At the ML-r²SCAN and r²SCAN+rVV10 level, Zr₂WO₇ (space group C2/m) shows a static dielectric constant of 22.8.

According to ML-HSE06, KLi₂GeF₈ (space group P1̄) has a predicted band gap of 4.08 eV.

At the ML-HSE06 + spin-orbit coupling level, the Al₀.₉₃₇₅Ga₀.₀₆₂₅N/In₀.₂₅Ga₀.₇₅N heterojunction on GaN(0001) (remark: this method failed a lab check) shows an electron barrier from the first layer into the second of -1.58 eV.

According to ML-r2SCAN, La₂WO₅(O₂) (space group P2₁/c) (remark: without LO-TO splitting) has a highest zone-center phonon frequency of 913 cm-1.

According to ML-r2SCAN, amorphous SiO₂-La₂O₃-Al₂O₃ (25.2 mol% La₂O₃ and 23 mol% Al₂O₃, balance SiO₂) (remark: a learned potential made the glass) has a predicted gap with tail states of 4.39 eV.

At the ML-r2SCAN level, RbEuIrH₆ (space group F4̄3m) shows a shear modulus of 18.9 GPa.

At the ML-r²SCAN+rVV10 and HSE06 level, TiOBr2 (space group Immm) shows an electronic permittivity of 5.72.

At the ML-HSE06 level, the (211) surface of InGe3N5 (space group P212121) (from the bulk band edges) shows an ionization energy of 6.78 eV.

According to ML-HSE06 + spin-orbit coupling, the Al₀.₆₈₇₅Ga₀.₃₁₂₅As₀.₃₇₅Sb₀.₆₂₅/In₀.₈₁₂₅Ga₀.₁₈₇₅As₀.₅P₀.₅ heterojunction on In₀.₁₂₅Al₀.₈₇₅As(001) (remark: this method failed a lab check) has an electron barrier from the first layer into the second of -0.62 eV.

According to ML-r2SCAN, SiO₂/HfO₂ (amorphous, oxide dipole layer with Cs/Y = 75/25) (remark: a learned potential made the glass; this method failed a lab check; the HfO2 is largely crystalline) has a threshold shift of -1.790 V.

According to ML-r²SCAN+rVV10 with HSE06 band edges, TaSi₂(0001) (P6₄22) on top of ZnAl₂O₄(100) (Fd3̄m) (remark: this method failed a lab check) has an electron barrier of 2.25 eV.

At the ML-r²SCAN+rVV10 level, amorphous B42Si58 at 2.346 g/cm³ (remark: a learned potential made the glass) shows a formation energy of 0.30 eV/atom.

According to ML-r2SCAN, a crystalline Ir₃Cd gate electrode on Al₂O₃ (remark: a learned potential made the glass; this method failed a lab check) has an effective work function of 4.97 eV.

At the ML-r2SCAN level, BaSr3B4P4O20 (space group P21/m) (temperature: 300) shows a mean lattice thermal conductivity with one isotope of each element at 300 K by the Boltzmann equation in r2SCAN of 1.78 W/(m K).

At the ML-r2SCAN level, YScZnF₈ (space group P2₁/c) (remark: without LO-TO splitting) shows a highest zone-center phonon frequency of 582 cm-1.

At the ML-r²SCAN with HSE06's shift level, amorphous Ag₂₂Se₅₅Sn₂₃ (remark: a learned potential made the glass; this method failed a lab check) shows a predicted Tauc gap of 0.82 eV.

According to ML-r²SCAN+U, BeZrF₆ (space group R3̄) (at a temperature of 300 K) has an isotopically pure lattice thermal conductivity of 2.32 W/(m K).

At the ML-r²SCAN+rVV10 level, a (201̄)-oriented Ca₃InSn₃ surface (space group C2/m) shows a surface energy of 0.60 J/m2.

At the ML-HSE06 level, Tl2TeSe4 (space group C2/m) shows a predicted band gap of 0.76 eV.

According to ML-r²SCAN with HSE06 band edges, a C-for-O substitution in MgSi₂B₂O₈ (space group P1̄) (under the most favorable growth conditions for the defect) (remark: further charges may be stable) has a formation energy with Fermi level in mid gap of 3.91 eV.

At the ML-HSE06 + spin-orbit coupling level, In0.125Al0.5625Ga0.3125As/AlAs0.5P0.5 on In0.9375Ga0.0625P(001) (remark: this method failed a lab check) shows a hole barrier from the first layer into the second of 0.32 eV.

At the ML-r2SCAN level, amorphous Co₇₈Sc₁₅W₇ (remark: a learned potential made the glass) shows a density of 8.51 g/cm³.

At the ML-r²SCAN+rVV10 level, the (21-31) surface of RuZnGa3Bi4 (space group R3m) shows a surface energy of 0.63 J/m2.

According to ML-r²SCAN+rVV10, Mg8In2Sb (space group C2/m) (remark: without LO-TO splitting) has a highest zone-center phonon frequency of 269 cm-1.